Surrogate-model predictions.

interface between Fe3Pt and gallium nitride (000-1) / ML-r²SCAN / areal energy density of the interface 2.3 J m⁻²
interface between YNi3 and gallium nitride (10-10) / ML-r²SCAN / areal energy density of the interface 0.7 J m⁻²
ZrNi2Ga on AlN(10-10) / ML-r²SCAN / areal energy density of the interface 1.6 J m⁻²
interface between ScGa and 6H-SiC(000-1) / ML-r²SCAN / areal energy density of the interface 1.4 J m⁻²
interface between TiRu and zinc oxide (000-1) / ML-r²SCAN / areal energy density of the interface -1.0 J m⁻²
interface between NbPt2 and germanium(100) / ML-r²SCAN / areal energy density of the interface 0.8 J m⁻²
MgIr2 on ZnO(000-1) / ML-r²SCAN / areal energy density of the interface -0.5 J m⁻²
Zr5Si3 on ZnO(10-10) / ML-r²SCAN / areal energy density of the interface -1.4 J m⁻²
ZrAg on InAlAs2(110) / ML-r²SCAN / areal energy density of the interface -0.4 J m⁻²
interface between NiBi2 and β-Ga2O3(001) / ML-r²SCAN / areal energy density of the interface 1.2 J m⁻²
interface between rhenium trioxide and silicon(100) / ML-r²SCAN / areal energy density of the interface -3.0 J m⁻²
interface between YRh2 and germanium(111) / ML-r²SCAN / areal energy density of the interface -0.1 J m⁻²
ErGa3 on SiGe(110) / ML-r²SCAN / areal energy density of the interface 0.6 J m⁻²
Zn on Cd2SeTe(110) / ML-r²SCAN / areal energy density of the interface 0.5 J m⁻²
interface between ZrVSi and AlGaN2(0001) / ML-r²SCAN / areal energy density of the interface 0.4 J m⁻²
LuSi on AlGaAs2(001) / ML-r²SCAN / areal energy density of the interface -0.2 J m⁻²
interface between Hf2Ga3 and 4H-SiC(0001) / ML-r²SCAN / areal energy density of the interface 1.7 J m⁻²
interface between AuPb3 and 4H-SiC(0001) / ML-r²SCAN / areal energy density of the interface 1.8 J m⁻²
Zr2Rh on Ge(001) / ML-r²SCAN / areal energy density of the interface -0.4 J m⁻²
interface between IrGe and diamond(100) / ML-r²SCAN / areal energy density of the interface 3.9 J m⁻²
interface between erbium dihydride and beryllium telluride (001) / ML-r²SCAN / areal energy density of the interface -0.1 J m⁻²
Zr2Rh on GaN(000-1) / ML-r²SCAN / areal energy density of the interface -1.4 J m⁻²
interface between TiFe2 and indium phosphide (100) / ML-r²SCAN / areal energy density of the interface 1.0 J m⁻²
interface between HfOs and AlGaN2(0001) / ML-r²SCAN / areal energy density of the interface 1.7 J m⁻²
interface between ZrRh3 and InGaP2(001) / ML-r²SCAN / areal energy density of the interface -0.4 J m⁻²
interface between Mg2La and 6H-SiC(0001) / ML-r²SCAN / areal energy density of the interface 1.2 J m⁻²
TiNi on CdSe(0001) / ML-r²SCAN / areal energy density of the interface -0.2 J m⁻²
NbCr2 on GaAs(110) / ML-r²SCAN / areal energy density of the interface 0.8 J m⁻²
HfH2 on InAs(001) / ML-r²SCAN / areal energy density of the interface 0.6 J m⁻²
interface between ScAg4 and aluminum arsenide (001) / ML-r²SCAN / areal energy density of the interface 0.5 J m⁻²
interface between VPt2 and germanium(110) / ML-r²SCAN / areal energy density of the interface 0.4 J m⁻²
interface between niobium monoboride and cadmium telluride (110) / ML-r²SCAN / areal energy density of the interface 1.8 J m⁻²